Within ML-DFT-PBEsol, Fe₁₅Co in #221 is found to have a ρ(300 K) of 9.6 μΩ·cm.
the La₆RhIr₃ (0 1 3) surface in #11 was studied in ML-DFT (r2SCAN), where its WF equals 2.73 eV.